Machine-learning estimates, not calculations

estimated r2SCAN+rVV10 run on SiTe2(0001) [P-3m1] with a TmTl(110) [Pm-3m] overlayer finished: work of separation (WoS) = 1.6 J m⁻²
estimated r2SCAN+rVV10 run on R-3m KYS2(0001) on I-42d CuInSe2(101) finished: work of separation (WoS) = 0.28 J m⁻²
estimated r2SCAN+rVV10 run on P63mc Ru7B3(0001) on Fm-3m CdF2(111) (remark: this method failed a lab check: work of separation) finished: work of separation (WoS) = 1.36 J m⁻²
estimated r2SCAN+rVV10 run on NaRhO2(10-14) [R-3m] with a Co2FeAl(100) [Fm-3m] overlayer (remark: this method failed a lab check: work of separation) finished: work of separation (WoS) = 2.4 J m⁻²
estimated r2SCAN+rVV10 run on CdS(10-10) [P63mc] with a ScAl3(100) [Pm-3m] overlayer (remark: this method failed a lab check: work of separation) finished: work of separation (WoS) = 1.12 J m⁻²
estimated r2SCAN+rVV10 run on RbErS2(10-14) [R-3m] with a Cu3Sn(001) [Pmmn] overlayer (remark: this method failed a lab check: work of separation) finished: work of separation (WoS) = 0.65 J m⁻²
estimated r2SCAN+rVV10 run on FePd(101) [P4/mmm] with a Ti6O(10-10) [P-31c] overlayer finished: work of separation (WoS) = 4.06 J m⁻²
estimated r2SCAN+rVV10 run on C2/m NbAs2(10-1) on I4/mcm Ir3Si(101) finished: work of separation (WoS) = 2.7 J m⁻²